ML estimates for materials that may not exist:

We ran ML-r2SCAN+rVV10 with HSE06 band edges on R-3m Bi2Se3(0001) on P63/mmc WS2(0001) and found that its barrier height for holes going from Bi2Se3 to WS2 is -0.40 eV.

We ran ML-r2SCAN+rVV10 with HSE06 band edges on α-BiTaO4(010) on top of tetragonal Ba4As2O(001) and found that its barrier height for holes going from BiTaO4 to Ba4As2O is -3.03 eV.

We ran ML-r2SCAN+rVV10 with HSE06 band edges on Fm-3m PbTe(111) on Pm-3m LaAlO3(110) and found that its barrier height for holes going from PbTe to LaAlO3 is 2.98 eV.

When chalcopyrite CuBS2(101) on top of cubic cesium lead chloride (100) is calculated with ML-r2SCAN+rVV10 with HSE06 band edges, the barrier height for holes going from CuBS2 to CsPbCl3 is -0.15 eV.

We ran ML-r2SCAN+rVV10 with HSE06 band edges on cubic MgRh2O4(100) on top of tetragonal germanium dioxide (110) and found that its barrier height for holes going from MgRh2O4 to GeO2 is 1.60 eV.

We ran ML-r2SCAN+rVV10 with HSE06 band edges on orthorhombic indium monosulfide (101) on top of triclinic CaGe2O5(10-1), lattice match 2 and found that its barrier height for holes going from InS to CaGe2O5 is 2.20 eV.

We ran ML-r2SCAN+rVV10 with HSE06 band edges on zinc-blende beryllium telluride (100) on top of orthorhombic K2PtS2(011) and found that its barrier height for holes going from BeTe to K2PtS2 is 0.98 eV.

When F-43m BP(110) on R-3 CaPdF6(01-12) is calculated with ML-r2SCAN+rVV10 with HSE06 band edges, the barrier height for holes going from BP to CaPdF6 is 2.88 eV.